Crystal; Symmetry; Case; Method; Remark; Result
lanthanum palladium platinum boride LaPdPt2B2; P-3m1; -; ML-r2SCAN meta-GGA; -; elastic modulus c33 241 GPa
Cr3(P2O7)2; P-1; temp. 300 K; ML-r²SCAN+U; -; lattice thermal conductivity along the c axis 3.8 W/mK
calcium zinc phosphide Ca2Zn2P3; C2/m; -; ML-r2SCAN meta-GGA; -; DOS effective mass md* of the conduction band 0.83 m₀
FrBrF2; R-3m; -; ML-r²SCAN with spin–orbit coupling; -; coefficient α of the linear-in-k spin splitting in the conduction band 0.0000 eV Å
intermetallic SrLaIr; R-3m; -; ML-r²SCAN+rVV10; -; crystal binding energy relative to isolated atoms 5.01 eV/atom
Rb4Ca3Si11Bi6O36; Cmc21; -; ML-r2SCAN meta-GGA; -; below-gap reflectance 0.075
CoIn2Cr3(PO4)6; P1; -; ML-r²SCAN+U; -; S-wave velocity VS 3.79 km s⁻¹
CuCoFeS3; P21/m; -; ML-r²SCAN+rVV10; -; heat capacity per unit mass at constant volume and 298 K 0.492 J/(g K)
beryllium niobium oxide Be3Nb2O8; C2; -; ML-HSEsol; -; net spin moment 0.000 μB/atom
Y2SbAs; P-4m2; -; ML-r²SCAN+rVV10; -; equivalent Debye temperature for the first phonon frequency moment 263 K
titanium dioxide; P2_1/c; Ti-site Al (Al_Ti); ML-DD-RSH-CAM; further charges may be stable; transition level ε(-1/0) measured down from the CBM 3.37 eV
amorphous (TiO2)0.53(ZrO2)0.47; -; -; ML-r²SCAN+rVV10; a learned potential made the glass; average coordination number of the cations 6.15
intermetallic Mg8Rh2Bi; Cm; -; ML-r2SCAN meta-GGA; -; ε′(633 nm) -3.5
MgSnSbAs; Cc; -; ML-r²SCAN with spin–orbit coupling; -; valence-band spin splitting 27.67 meV
HfTiRu2; P4/mmm; -; ML-r2SCAN meta-GGA; -; absorptive part of the interband relative permittivity at 1.5 eV 22.8
intermetallic Sr4AgPt3; Pmm2; -; ML-r2SCAN meta-GGA; -; elastic modulus c33 74 GPa